ML estimates for known or invented materials (not calculations)

formula  space group  functional  result
BaMgCaF7  #1  ML-r²SCAN+U  effective mass of a hole (m*h) 13.0 m₀
Ta2S3  #166  ML-r2SCAN  estimated electronic band gap 0.00 eV